Estimated by a model fitted to DFT

compound & system & theory & result \\
\hline
monoclinic ZrO2 & empty Zr lattice site adjacent to Mg on the Zr sublattice & ML-estimated HSE06 & binding energy (positive if they attract) (between neutral defects) 1.14 eV \\
wurtzite GaN & Co_i defect immediately neighbouring interstitial Ga & ML-estimated HSE06 & defect-pair binding energy for Co_i(+1) + Ga_i(+1) → Co_i–Ga_i(+2) 0.11 eV \\